triclinic CdC$_2$O$_2$N$_2$Cl$_6$I$_2$ (P$\bar{1}$, triclinic) by ML-r2SCAN and r2SCAN+rVV10 → ionic contribution to the dielectric constant 2.13
trigonal BaCaRh$_4$O$_8$ (P3m1, trigonal) by ML-DFT-r2SCAN → ionic contribution to the dielectric constant 6.8
Sr2AuSb (Fm-3m) by ML-r2SCAN and r2SCAN+rVV10 → ionic contribution to the dielectric constant 10.9
V2NiCl6 (P-3m1) by ML-r2SCAN+U+rVV10 and HSE06 → ionic contribution to the dielectric constant 1.48
tetragonal K$_3$InGa$_{14}$O$_{24}$ (I$\bar{4}$m2, tetragonal) by ML-DFT-r2SCAN → ionic contribution to the dielectric constant 7.9
triclinic KY$_2$F$_7$ (P1, triclinic) by ML-r2SCAN+U and HSE06 → ionic contribution to the dielectric constant 6.5
Li3CeP2 (C222) by ML-DFT-r2SCAN → ionic contribution to the dielectric constant 11.5
tetragonal Ca$_3$Cu$_2$O$_4$Br$_2$ (I4/mmm, tetragonal) by ML-r2SCAN and HSE06 → ionic contribution to the dielectric constant 7.0
Y2TeP2Se4S3 (P-1) by ML-r2SCAN and r2SCAN+rVV10 → ionic contribution to the dielectric constant 3.56
monoclinic LiTl$_3$Te$_2$Se$_6$ (C2/m, monoclinic) by ML-r2SCAN and r2SCAN+rVV10 → ionic contribution to the dielectric constant 68
rhombohedral InAsF$_6$ (R$\bar{3}$, rhombohedral) by ML-DFT-r2SCAN → ionic contribution to the dielectric constant 11.0
monoclinic C$_{10}$H$_{10}$BaO$_8$S$_2$ (C2/m, monoclinic) by ML-DFT-r2SCAN → ionic contribution to the dielectric constant 2.39
tetragonal Sr$_4$Be$_2$Cr$_2$Ge$_3$N$_{12}$ (I$\bar{4}$2m, tetragonal) by ML-DFT-r2SCAN → ionic contribution to the dielectric constant 9.6
rhombohedral Mg$_3$TeO$_6$ (R$\bar{3}$, rhombohedral) by ML-DFT-r2SCAN → ionic contribution to the dielectric constant 5.9
orthorhombic Sn(PO$_4$)F (Pnma, orthorhombic) by ML-DFT-r2SCAN → ionic contribution to the dielectric constant 3.91
monoclinic KGeBrF$_2$ (P2$_1$/m, monoclinic) by ML-DFT-r2SCAN → ionic contribution to the dielectric constant 5.5
Ga3AsS3 (Cm) by ML-DFT-r2SCAN → ionic contribution to the dielectric constant 3.56
cubic ordered Mg$_{0.25}$Zn$_{0.75}$Se (P$\bar{4}$3m, cubic) by ML-r2SCAN and r2SCAN+rVV10 → ionic contribution to the dielectric constant 2.87
cubic Sr$_4$Mg$_6$O$_{19}$ (I23, cubic) by ML-r2SCAN and HSE06 → ionic contribution to the dielectric constant 7.1
tetragonal Ag$_5$(BF$_4$)F$_4$ (I$\bar{4}$, tetragonal) by ML-DFT-r2SCAN → ionic contribution to the dielectric constant 6.8
tetragonal Y$_4$Al$_6$Hg$_5$O$_{20}$ (I$\bar{4}$, tetragonal) by ML-r2SCAN and r2SCAN+rVV10 → ionic contribution to the dielectric constant 12.2
CuAgS (Cmcm) by ML-DFT-r2SCAN → ionic contribution to the dielectric constant 3.92
tetragonal HgGa$_2$Te$_4$ (I$\bar{4}$, tetragonal) by ML-r2SCAN and r2SCAN+rVV10 → ionic contribution to the dielectric constant 3.89
orthorhombic Cs$_2$NbGe$_9$N$_{10}$O$_6$ (Cmce, orthorhombic) by ML-r2SCAN+U and HSE06 → ionic contribution to the dielectric constant 5.4
monoclinic MoO$_2$Cl$_2$ (Cc, monoclinic) by ML-r2SCAN and r2SCAN+rVV10 → ionic contribution to the dielectric constant 2.22
rhombohedral La$_7$Se$_7$O$_{30}$ (R$\bar{3}$, rhombohedral) by ML-PBEsol+U → ionic contribution to the dielectric constant 12.2
monoclinic Ag$_4$HgSi$_2$S$_7$ (Cc, monoclinic) by ML-DFT-r2SCAN → ionic contribution to the dielectric constant 6.9
monoclinic BaSeH (C2/m, monoclinic) by ML-DFT-r2SCAN → ionic contribution to the dielectric constant 6.7
Mo3SBr3 (R-3) by ML-DFT-r2SCAN → ionic contribution to the dielectric constant 1.48
monoclinic ZnMnSSe (P2$_1$/c, monoclinic) by ML-r2SCAN+rVV10 and HSE06 → ionic contribution to the dielectric constant 2.80
MoP4S12 (Pbam) by ML-r2SCAN+U and HSE06 → ionic contribution to the dielectric constant 1.55
hexagonal GeS$_2$ (P6$_3$/mmc, hexagonal) by ML-r2SCAN+rVV10 and HSE06 → ionic contribution to the dielectric constant 6.5